* Mg4In2GaGe in P4/mmm: ML-DFT-r2SCAN formation energy per atom -0.1 eV atom⁻¹
* amorphous Ge11La68S21: ML-r2SCAN+rVV10 (remark: a learned potential made the glass) formation energy -1.0 eV atom⁻¹